compound, method, remark, unrelaxed work of separation [J/m²]
crystalline NiAg on amorphous ZrO2 with 2 O/nm² between them, ML-DFT-r2SCAN, a learned potential made the glass, 1.85